A fitted model's guesses for materials that may not exist (not calculations)

With ML-r²SCAN, we obtain for AgAu$_{3}$ (space group Pm$\bar{3}$m, No. 221) a T$_{vis}$ of a 10 nm film of 63.3 %.

With ML-r²SCAN, we obtain for InZr$_{5}$N$_{6}$ (space group C2/m, No. 12) a T$_{vis}$ of a 10 nm film of 54.0 %.

With ML-r²SCAN, we obtain for Mg$_{2}$InCr$_{5}$ (space group Pbam, No. 55) a T$_{vis}$ of a 10 nm film of 22.5 %.

With ML-r²SCAN, we obtain for La$_{2}$Mg$_{3}$Cu$_{9}$ (space group C222, No. 21) a T$_{vis}$ of a 10 nm film of 30.9 %.

With ML-r²SCAN, we obtain for Zr$_{2}$Rh$_{4}$Pt$_{2}$B (space group I4/mmm, No. 139) a T$_{vis}$ of a 10 nm film of 14.2 %.

With ML-r²SCAN, we obtain for TiWVMo (space group F-43m) a T$_{vis}$ of a 10 nm film of 18.7 %.

Calculations on La$_{4}$Ta$_{4}$In$_{2}$C$_{3}$N$_{2}$ (space group Cm, No. 8) with ML-r²SCAN yield a T$_{vis}$ of a 10 nm film of 29.3 %.

With ML-r²SCAN, we obtain for Te2AgZn3Ga4 (space group P-4m2) a T$_{vis}$ of a 10 nm film of 18.9 %.

Calculations on NpPd$_{8}$ (space group I4/mmm, No. 139) with ML-r²SCAN yield a T$_{vis}$ of a 10 nm film of 24.2 %.

With ML-r²SCAN, we obtain for V$_{3}$RuCu$_{2}$ (space group P4/mmm, No. 123) a T$_{vis}$ of a 10 nm film of 16.1 %.

With ML-r²SCAN, we obtain for La$_{2}$TaPRu$_{3}$Rh$_{2}$ (space group P$\bar{6}$m2, No. 187) a T$_{vis}$ of a 10 nm film of 17.3 %.

With ML-r²SCAN, we obtain for YIr$_{4}$Ni (space group P$\bar{6}$m2, No. 187) a T$_{vis}$ of a 10 nm film of 16.2 %.

Calculations on Ni$_{3}$As$_{4}$Pd$_{2}$Pt$_{3}$ (space group Ibam, No. 72) with ML-r²SCAN yield a T$_{vis}$ of a 10 nm film of 23.4 %.

With ML-r²SCAN, we obtain for MgTa$_{2}$Pd$_{9}$ (space group I4/mmm, No. 139) a T$_{vis}$ of a 10 nm film of 13.3 %.

With ML-r2SCAN+rVV10, we obtain for La$_{3}$Sc$_{3}$Rh$_{3}$Br$_{3}$F$_{2}$ (space group R3m, No. 160) a T$_{vis}$ of a 10 nm film of 39.3 %.

With ML-r²SCAN, we obtain for Zn$_{5}$IrPd$_{3}$Au$_{2}$ (space group Pmmm, No. 47) a T$_{vis}$ of a 10 nm film of 28.9 %.

With ML-r²SCAN, we obtain for PrPt$_{5}$ (space group P6/mmm, No. 191) a T$_{vis}$ of a 10 nm film of 19.2 %.

Calculations on V8Cu (space group Pnma) with ML-r²SCAN yield a T$_{vis}$ of a 10 nm film of 20.0 %.

Calculations on ZrRhMg (space group R3) with ML-r²SCAN yield a T$_{vis}$ of a 10 nm film of 23.1 %.

Calculations on Ga32NiPt7Rh8 (space group P4/mmm) with ML-r²SCAN yield a T$_{vis}$ of a 10 nm film of 32.4 %.

With ML-r²SCAN, we obtain for Cu$_{2}$MgGa$_{7}$ (space group I4$_{1}$md, No. 109) a T$_{vis}$ of a 10 nm film of 9.6 %.

Calculations on AgAl$_{3}$ (space group R$\bar{3}$m, No. 166) with ML-r²SCAN yield a T$_{vis}$ of a 10 nm film of 11.1 %.

Calculations on Ni3AuTe8 (nickel gold telluride) (space group C2/m, no. 12) with ML-r2SCAN+rVV10 yield a T$_{vis}$ of a 10 nm film of 23.8 %.

With ML-r²SCAN, we obtain for Rh$_{2}$PtInB (space group P4/mmm, No. 123) a T$_{vis}$ of a 10 nm film of 18.7 %.